Rough figures, taken from calculations and perturbed at random

With approximate HSE06, we obtain for the H interstitial immediately neighbouring substitutional Ga on the Si site in low quartz (SiO2) a binding energy (positive if they attract) (Ga_Si(0) + H_i(+1) → Ga_Si–H_i(+1)) of 0.73 eV.

Calculations on Al in place of one Ga atom paired with a S atom occupying an O site in β-Ga2O3 with approximate HSE06 yield a binding energy of the pair in charge state +2 of -0.07 eV.

Calculations on a nearest-neighbor pair of an extra, interstitial Ni atom and Zn in place of one Si atom in Si-I with approximate HSE06 yield a binding energy at E_F = mid-gap of 0.67 eV.

With approximate HSE06, we obtain for substitutional N on the O sublattice next to a vacancy on the O site in A-type La2O3 (remark: a level of N_O–v_O may be missing) a binding energy (attraction positive) for N_O(-1) + v_O(0) → N_O–v_O(-1) of -0.2 eV.

Calculations on Sn substituting for In with an extra F atom between lattice sites as its nearest neighbour in bixbyite In2O3 with approximate HSE06 (remark: F_i can rearrange into a lower defect) yield a Fermi-level-dependent binding energy at the conduction band's bottom of 0.67 eV.

Calculations on a Zr_Y substitution beside silicon replacing an yttrium atom in C-type Y2O3 with approximate HSE06 yield a binding energy (positive if they attract) (Si_Y(+2) + Zr_Y(+1) → Si_Y–Zr_Y(+3)) of -0.36 eV.

With approximate HSE06, we obtain for a H_i interstitial beside aluminum in place of one carbon atom in diamond a neutral binding energy of 3.08 eV.

With approximate HSE06, we obtain for a complex of Ag at a Zn site and substitutional Sn on the Zn sublattice in zincite (ZnO) a pair binding energy for a Fermi level at mid-gap of 0.82 eV.

Calculations on a complex of Ga at a site normally held by Zr and substitutional C on the O site at nearest-neighbour separation in monoclinic ZrO2 with approximate HSE06 yield a binding energy (Fermi level at mid-gap) of 3.39 eV.

Calculations on the Nb_Hf-V_O complex in monoclinic HfO2 with approximate HSE06 yield a binding energy associated with Nb_Hf(-1) + v_O(-1) → Nb_Hf–v_O(-2) of 0.48 eV.

With approximate HSE06, we obtain for an extra, interstitial H atom beside a Mg atom occupying a Ga site in wurtzite GaN a fixed-charge binding energy for Mg_Ga(-1) + H_i(+1) → Mg_Ga–H_i(0) of 1.22 eV.

With approximate HSE06, we obtain for an extra, interstitial fluorine atom beside substitutional phosphorus on the carbon sublattice in 4H-SiC in P63mc a complex binding energy, P_C(+1) + F_i(-1) → P_C–F_i(0) of 0.31 eV.

Calculations on a N_O substitution beside Ga on the Zn site in InGaZnO4 in P2/m (an ordered alloy) with approximate HSE06 yield a binding energy associated with Ga_Zn(+1) + N_O(0) → Ga_Zn–N_O(+1) of 0.44 eV.

With approximate HSE06, we obtain for an empty Ge lattice site with F at an interstitial site as its nearest neighbour in diamond-cubic Ge in Fd-3m a binding energy (positive if they attract) (v_Ge(0) + F_i(-1) → v_Ge–F_i(-1)) of 1.61 eV.

Calculations on a complex of the Mg-on-Si substitution and the Ti-on-Si substitution at nearest-neighbour separation in β-Si3N4 with approximate HSE06 yield a binding energy (attraction positive) for Mg_Si(0) + Ti_Si(0) → Mg_Si–Ti_Si(0) of 0.45 eV.

With approximate HSE06, we obtain for a N vacancy beside B substituting for Al in wurtzite AlN (remark: B_Al–v_N can rearrange into a lower defect) a reaction energy gain for B_Al(0) + v_N(+2) → B_Al–v_N(+2) of 1.95 eV.

With approximate HSE06, we obtain for the Sr_La-V_Al pair in rhombohedral LaAlO3 (remark: the host may rearrange around Sr_La–v_Al(0)) a binding energy, neutral complex from neutral partners of 1.23 eV.

With approximate HSE06, we obtain for F substituting for O paired with P at a Si site in orthorhombic Si2N2O a binding energy associated with F_O(-1) + P_Si(+1) → F_O–P_Si(0) of 2.53 eV.

With approximate HSE06, we obtain for Ti replacing an Al atom beside substitutional F on the O sublattice in alpha-Al2O3 in R-3c a binding energy (positive if they attract) (F_O(+1) + Ti_Al(-1) → F_O–Ti_Al(0)) of 0.77 eV.

Calculations on phosphorus on the silicon site paired with substitutional antimony on the silicon sublattice in SiGe, ordered as zinc blende (the real alloy is random) with approximate HSE06 (remark: P_Si(+1) can rearrange into a lower defect) yield a binding energy with pair and constituents neutral of -0.48 eV.

With approximate HSE06, we obtain for Mg on the Ga sublattice immediately neighbouring the Mg_Ga substitutional defect in zinc-blende GaP in F-43m a binding energy for E_F pinned at the conduction band's bottom of -0.43 eV.

Calculations on the nearest-neighbour pair of Y at a site normally held by Ca and a vacancy left by a missing F atom in fluorite CaF2 with approximate HSE06 yield a stabilization energy of the pair in Y_Ca(+1) + v_F(-1) → Y_Ca–v_F(0) of 0.91 eV.

With approximate HSE06, we obtain for the Sn-on-In substitution as a nearest neighbour of one Be atom in place of a host Ga atom in In0.5Ga0.5As, with In and Ga in alternate (001) planes (the real alloy is mostly random) (remark: Be_Ga–Sn_In(0) can rearrange into a lower defect) a fixed-charge binding energy (q = 0) of 0.66 eV.

With approximate HSE06, we obtain for Se on P's site next to a vacancy of P in zinc-blende InP in F-43m (remark: the host may rearrange around Se_P–v_P(0)) a neutral complex dissociation energy of 0.79 eV.